Estimates for ideal, clean interfaces

formula & method & remark & work of separation [J/m²] \\
\hline
Pb(111) on top of MoO3(100) & ML-predicted r²SCAN+rVV10 & this method failed a lab check: a work of adhesion's change between two substrates & 0.67 \\
Ba3SnO(100) grown on RbLaO2(10-14) & ML-predicted r²SCAN+rVV10 & this method failed a lab check: work of separation & 0.85 \\
K(100) grown on YScO3(100) & ML-predicted r²SCAN+rVV10 & this method failed a lab check: work of separation & 0.54 \\
Cu(111) on top of LaInO3(100) & ML-predicted r²SCAN+rVV10 & this method failed a lab check: a work of adhesion's change between two substrates & 1.27 \\
Ni2Ge(100) grown on WN(0001) & ML-predicted r²SCAN+rVV10 & - & 4.34 \\
KNbO3(010) grown on Cu3NbS4(110) & ML-predicted r²SCAN+rVV10 & - & 1.05 \\
I4/mmm VNi3(001) on I4/mcm Mo5Si3(100) & ML-predicted r²SCAN+rVV10 & - & 5.08 \\
Dy2O3(110) grown on HfSe3(001) & ML-predicted r²SCAN+rVV10 & - & 0.49 \\
Nb2Se3(10-1) grown on CeO2(111) & ML-predicted r²SCAN+rVV10 & this method failed a lab check: work of separation & 0.64 \\
CuTe(001) grown on RhSi(111) & ML-predicted r²SCAN+rVV10 & - & 1.32 \\
Cr5B3(001) grown on CuSe2(010) & ML-predicted r²SCAN+rVV10 & - & 3.87 \\
Pnma PrScO3(100) on I-42d CuInSe2(110) & ML-predicted r²SCAN+rVV10 & - & 1.12 \\